Formula  Functional  Interfacial dipole energy [eV]
GaSe(0001) (P6₃/mmc)/Bi₂Se₃(0001) (R3̄m) interface  ML-r2SCAN+rVV10  -0.09
Cu(100) (Fm3̄m)/AlGaN₂(110) (Pmc2₁) [wurtzite (10-10)] interface  ML-r2SCAN+rVV10  0.04
P-6m2 WC(10-10) on I4/mmm RbAgO(110)  ML-r2SCAN+rVV10  2.56
NaF(100) (Fm3̄m)/SiO₂(001) (I4̄2d) interface  ML-r2SCAN+rVV10  -3.12
YTaO₄(001) (P2/c)/GdScO₃(100) (Pnma) interface  ML-r2SCAN+rVV10  1.13
AlN(101̄0) (P6₃mc)/SiSe₂(010) (Ibam) interface  ML-r2SCAN+rVV10  0.79
TbN(100) (Fm3̄m)/Ag₂O(110) (Pn3̄m) interface  ML-r2SCAN+rVV10  -0.78
C(100) (Fd3̄m)/BaTiSi₃O₉(112̄0) (P6̄c2) interface  ML-r2SCAN+rVV10  0.42
MnIr(112) (P4/mmm)/Ag₄SiO₄(101) (P4₂/n) interface  ML-r2SCAN+rVV10  -0.59
AlGaAs₂(100) (P4̄m2) [zincblende (110)]/Cs₂S(100) (Pnma) interface  ML-r2SCAN+rVV10  1.85
Al(111) (Fm3̄m)/Al₂Ge₂O₇(111̄) (C2/c) interface  ML-r2SCAN+rVV10  -0.36
R-3m PdCoO2(0001) on R-3m Bi2Se3(0001)  ML-r2SCAN+rVV10  -0.37
Ti₃AlN(100) (Pm3̄m)/Ge₄As₂Te₇(0001) (R3̄m) interface  ML-r2SCAN+rVV10  -0.35
SrO(100) (Fm3̄m)/CaHCl(001) (P4/nmm) interface  ML-r2SCAN+rVV10  0.03
Fd-3m LiZn(111) on P-3m1 HfSe2(0001)  ML-r2SCAN+rVV10  -2.19
Fm-3m K2Te(110) on F-43m InSb(110)  ML-r2SCAN+rVV10  -1.59
NiGe(001) (Pnma)/SrZrO₃(100) (Pnma) interface  ML-r2SCAN+rVV10  1.23
Ga₂O₃(101̄1) (R3̄c)/RbAlF₄(100) (P4/mbm) interface  ML-r2SCAN+rVV10  1.18
GeS(100) (Pnma)/CaIn₂P₂(0001) (P6₃/mmc) interface  ML-r2SCAN+rVV10  -0.26
R-3m BaTiF6(01-12) on Fdd2 Ag2O3(010)  ML-r2SCAN+rVV10  -0.12
LaNi₂(110) (Fd3̄m)/KCl(100) (Fm3̄m) interface  ML-r2SCAN+rVV10  1.33
MgO₂H₂(0001) (P3̄m1)/La₂O₃(0001) (P3̄m1) interface  ML-r2SCAN+rVV10  -1.31
Xe(111) (Fm3̄m)/TiO₂(100) (P4₂/mnm) interface, lattice match 2  ML-r2SCAN+rVV10  -0.17
Y₂GeO₅(201̄) (C2/c)/BaTiO₃(110) (P4mm) interface  ML-r2SCAN+rVV10  0.28
BeAl₂O₄(101) (Pnma)/Ba₂ZnN₂(001) (I4/mmm) interface  ML-r2SCAN+rVV10  2.30
Fd-3m LaNi2(110) on F-43m AlP(110)  ML-r2SCAN+rVV10  -1.88
Pnma IrGe(011) on P63/mmc MoS2(0001)  ML-r2SCAN+rVV10  0.04
CdF₂(110) (Fm3̄m)/HfZrO₄(110) (P1̄) [baddeleyite (110)] interface, lattice match 4  ML-r2SCAN+rVV10  -0.35
CaCd₂As₂(0001) (P3̄m1)/WO₃(001) (P4/nmm) interface  ML-r2SCAN+rVV10  -2.35
CaCl₂(110) (Pnnm)/CsF(110) (Fm3̄m) interface, lattice match 3  ML-r2SCAN+rVV10  2.46
YSi(111) (Cmcm)/AgTaO₃(100) (Pm3̄m) interface  ML-r2SCAN+rVV10  -0.09
MoO₃(100) (Pnma)/InAs(110) (F4̄3m) interface  ML-r2SCAN+rVV10  1.81